Surrogate-model predictions

With ML-estimated r2SCAN+rVV10, we obtain for Fm-3m LuS(100) on Im-3m K(111) a work of separation (WoS) of 0.3 J/m^2.
Calculations on orthorhombic TiGe$_{2}$(001)/tetragonal CuAu(110) with ML-estimated r2SCAN+rVV10 yield a work of separation (WoS) of 2.4 J/m^2.
Calculations on Fm-3m ThGe(100) on P-4m2 AlGaAs2(100) [zincblende (110)] with ML-estimated r2SCAN+rVV10 (remark: this method failed a lab check: work of separation) yield a work of separation (WoS) of 1.17 J/m^2.
Calculations on delafossite PtCoO$_{2}$(01-12)/orthorhombic Ag$_{2}$GeS$_{3}$(110) with ML-estimated r2SCAN+rVV10 (remark: this method failed a lab check: work of separation) yield a work of separation (WoS) of 1.23 J/m^2.
With ML-estimated r2SCAN+rVV10, we obtain for hexagonal Sr(10-11)/hexagonal LiPd(0001) a work of separation (WoS) of 2.4 J/m^2.
With ML-estimated r2SCAN+rVV10, we obtain for hexagonal TaB$_{2}$(10-11)/tetragonal CdZnTe$_{2}$(001) [zincblende (100)] (remark: this method failed a lab check: work of separation) a work of separation (WoS) of 1.01 J/m^2.
With ML-estimated r2SCAN+rVV10, we obtain for Fd-3m LuIr2(111) on P63/mmc Ta3AlC2(0001) a work of separation (WoS) of 5.82 J/m^2.
With ML-estimated r2SCAN+rVV10, we obtain for orthorhombic BaPd(111)/hexagonal Nb$_{2}$GaC(0001) a work of separation (WoS) of 2.44 J/m^2.
With ML-estimated r2SCAN+rVV10, we obtain for monoclinic TaTe$_{2}$(20-1)/palmierite-type Ba$_{3}$P$_{2}$O$_{8}$(0001) (remark: this method failed a lab check: work of separation) a work of separation (WoS) of 0.32 J/m^2.
Calculations on body-centered cubic Ta(110)/orthorhombic MoO$_{3}$(100) with ML-estimated r2SCAN+rVV10 (remark: this method failed a lab check: work of separation) yield a work of separation (WoS) of 3.9 J/m^2.
With ML-estimated r2SCAN+rVV10, we obtain for cubic GaAs(100)/cubic InP(110) a work of separation (WoS) of 0.99 J/m^2.
With ML-estimated r2SCAN+rVV10, we obtain for P-6m2 NbN(10-11) on R-3 Pd20Te7(01-12) a work of separation (WoS) of 3.27 J/m^2.
With ML-estimated r2SCAN+rVV10, we obtain for P-3m1 PdTe2(0001) on P213 CoSi(111) a work of separation (WoS) of 1.94 J/m^2.
With ML-estimated r2SCAN+rVV10, we obtain for hexagonal YSi$_{2}$(10-11)/NaCl-type PaAs(100) a work of separation (WoS) of 1.41 J/m^2.
Calculations on cubic Fe(110)/hexagonal Hf$_{5}$Ge$_{3}$(10-10) with ML-estimated r2SCAN+rVV10 yield a work of separation (WoS) of 4.25 J/m^2.
Calculations on Pm-3m YMg(111) on Pn-3m SiC2N4(111) with ML-estimated r2SCAN+rVV10 (remark: this method failed a lab check: work of separation) yield a work of separation (WoS) of 1.84 J/m^2.
With ML-estimated r2SCAN+rVV10, we obtain for 6H SiC(0001)B on Pnnm FeAs2(001) a work of separation (WoS) of 3.12 J/m^2.
Calculations on the CuAu(101)–LiAlO$_{2}$(100) (γ-LiAlO2 structure) interface with ML-estimated r2SCAN+rVV10 (remark: this method failed a lab check: a work of adhesion's change between two substrates) yield an interfacial cleavage energy of 0.54 J/m^2.
With ML-estimated r2SCAN+rVV10, we obtain for F-43m AlP(110) on R-3c GaF3(0001) a work of separation (WoS) of 1.3 J/m^2.
Calculations on Pm-3m Ti3AlC(100) on Pnma GaO2H(100) with ML-estimated r2SCAN+rVV10 (remark: this method failed a lab check: work of separation) yield a work of separation (WoS) of 1.44 J/m^2.
Calculations on cubic Sc$_{3}$InN(100)/rhombohedral Bi$_{2}$Te$_{2}$S(0001) with ML-estimated r2SCAN+rVV10 (remark: this method failed a lab check: work of separation) yield a work of separation (WoS) of 1.76 J/m^2.
Calculations on 3C-Ag(100)/tetragonal Cu$_{2}$ZnSiTe$_{4}$(110) with ML-estimated r2SCAN+rVV10 (remark: this method failed a lab check: work of separation) yield a work of separation (WoS) of 0.97 J/m^2.
Calculations on monoclinic ZrTe$_{3}$(10-1)/cubic MgAu(111) with ML-estimated r2SCAN+rVV10 yield a work of separation (WoS) of 1.22 J/m^2.
With ML-estimated r2SCAN+rVV10, we obtain for CsCl-type TiRe(100)/cubic V$_{3}$Si(100) a work of separation (WoS) of 5.8 J/m^2.